Surrogate-model predictions

Calculations on ZrAl₃(001) (I4/mmm)/NiSi(111) (Pnma) with ML-estimated r²SCAN+rVV10 yield a work of interfacial separation of 3.58 J/m^2.

Calculations on Fm-3m Rb2O(100) on I41/amd YPO4(110) with ML-estimated r²SCAN+rVV10 yield a work of interfacial separation of 0.33 J/m^2.

With ML-estimated r²SCAN+rVV10, we obtain for Ni₃Si(110) (Pm-3m)/Rb₂Te(110) (Fm-3m) (remark: this method failed a lab check: work of separation) a work of interfacial separation of 1.17 J/m^2.

Calculations on ZrSiSe(001) (P4/nmm)/AgLaOS(001) (P4/nmm) with ML-estimated r²SCAN+rVV10 (remark: this method failed a lab check: work of separation) yield a work of interfacial separation of 0.76 J/m^2.

Calculations on AuSn₄(001) (Ccce)/Ti₂Se(010) (Pnnm) with ML-estimated r²SCAN+rVV10 yield a work of interfacial separation of 2.02 J/m^2.

Calculations on V₂AlC(0001) (P6₃/mmc)/YNi₂(100) (Fd-3m) with ML-estimated r²SCAN+rVV10 yield a work of interfacial separation of 4.15 J/m^2.

Calculations on AuSn₄(010) (Ccce)/WSi₂(001) (I4/mmm) with ML-estimated r²SCAN+rVV10 yield a work of interfacial separation of 1.83 J/m^2.

With ML-estimated r²SCAN+rVV10, we obtain for YGe₃(001) (Cmcm)/Pd₃Te₂(021) (Cmcm) a work of interfacial separation of 2.29 J/m^2.

With ML-estimated r²SCAN+rVV10, we obtain for Immm Sr2PdO3(001) on F-43m CdS(110) a work of interfacial separation of 0.73 J/m^2.

Calculations on Co(110) (Fm-3m)/Mo₅Si₃(110) (I4/mcm) with ML-estimated r²SCAN+rVV10 yield a work of interfacial separation of 4.95 J/m^2.

Calculations on ScRh₃(110) (Pm-3m)/KMgH₃(100) (Pm-3m) with ML-estimated r²SCAN+rVV10 (remark: this method failed a lab check: work of separation) yield a work of interfacial separation of 1.05 J/m^2.

Calculations on P21/c Sr2B2O5(001) on R-3c LaAlO3(01-12) with ML-estimated r²SCAN+rVV10 yield a work of interfacial separation of 1.5 J/m^2.

Calculations on P6422 TaSi2(0001) on P63/mmc Ti3SiC2(0001) with ML-estimated r²SCAN+rVV10 yield a work of interfacial separation of 4.81 J/m^2.

Calculations on ZrGe(010) (Pnma)/HfO₂(001) (P4₂/nmc) with ML-estimated r²SCAN+rVV10 (remark: this method failed a lab check: work of separation) yield a work of interfacial separation of 1.82 J/m^2.

Calculations on LaCuO₃(10-14) (R-3c)/PrAlO₃(11-20) (R-3c) with ML-estimated r²SCAN+rVV10 (remark: this method failed a lab check: work of separation) yield a work of interfacial separation of 3.34 J/m^2.

With ML-estimated r²SCAN+rVV10, we obtain for In(001) (I4/mmm)/ScNi₂(100) (Fd-3m) a work of interfacial separation of 2.95 J/m^2.

With ML-estimated r²SCAN+rVV10, we obtain for Ni₃Sn₄(001) (C2/m)/Sb₂Te₂Se(0001) (R-3m) (remark: this method failed a lab check: work of separation) a work of interfacial separation of 0.63 J/m^2.

With ML-estimated r²SCAN+rVV10, we obtain for Pt(100) (Fm-3m)/Bi₂Al₄O₉(001) (Pbam) (remark: this method failed a lab check: work of separation) a work of interfacial separation of 1.03 J/m^2.

With ML-estimated r²SCAN+rVV10, we obtain for Ti₈C₅(01-12) (R-3m)/NdTe(100) (Fm-3m) a work of interfacial separation of 1.64 J/m^2.

Calculations on CuAu(101)/B-terminated rhenium diboride-type ReB₂(0001) with ML-estimated r²SCAN+rVV10 (remark: this method has passed no lab check, and failed one on pairs that react) yield a work of separation (WoS) of 2.05 J/m^2.

Calculations on Gd₂BiO₂(001) (I4/mmm)/ErSb(100) (Fm-3m) with ML-estimated r²SCAN+rVV10 yield a work of interfacial separation of 1.72 J/m^2.

With ML-estimated r²SCAN+rVV10, we obtain for HfSi(210) (Pnma)/Bi(01-12) (R-3m) a work of interfacial separation of 1.27 J/m^2.

Calculations on ZrGe₂(021) (Cmcm)/Yb(100) (Fm-3m) with ML-estimated r²SCAN+rVV10 yield a work of interfacial separation of 2.28 J/m^2.

With ML-estimated r²SCAN+rVV10, we obtain for Im-3m Ta(100) on Fm-3m SrS(100) (remark: this method failed a lab check: work of separation) a work of interfacial separation of 1.11 J/m^2.

With ML-estimated r²SCAN+rVV10, we obtain for Fm-3m Pd(111) on I4/mmm Ba2HfS4(110) (remark: this method failed a lab check: work of separation) a work of interfacial separation of 1.69 J/m^2.

Calculations on NbIr(110) (P4/mmm)/Co₂MnSi(110) (Fm-3m) with ML-estimated r²SCAN+rVV10 yield a work of interfacial separation of 4.76 J/m^2.

With ML-estimated r²SCAN+rVV10, we obtain for Ta₂C(0001) (P-3m1)/LiPd(10-11) (P-6m2) a work of interfacial separation of 3.41 J/m^2.

With ML-estimated r²SCAN+rVV10, we obtain for Pm-3m TmTl(110) on Immm Rb2PtS2(013) (remark: this method failed a lab check: work of separation) a work of interfacial separation of 1.18 J/m^2.

Calculations on Mo₅Ge₃(110) (I4/mcm)/Dy(0001) (P6₃/mmc) with ML-estimated r²SCAN+rVV10 yield a work of interfacial separation of 3.43 J/m^2.

With ML-estimated r²SCAN+rVV10, we obtain for NbB₂(10-11) (P6/mmm)/FeCo(110) (Pm-3m) a work of interfacial separation of 4.01 J/m^2.

Calculations on Pt₃Si(10-1) (C2/m)/Pr₂O₃(110) (Ia-3) with ML-estimated r²SCAN+rVV10 (remark: this method failed a lab check: work of separation) yield a work of interfacial separation of 1.97 J/m^2.

Calculations on PdCoO₂(01-12) (R-3m)/TiH₂(101) (I4/mmm) with ML-estimated r²SCAN+rVV10 yield a work of interfacial separation of 2.66 J/m^2.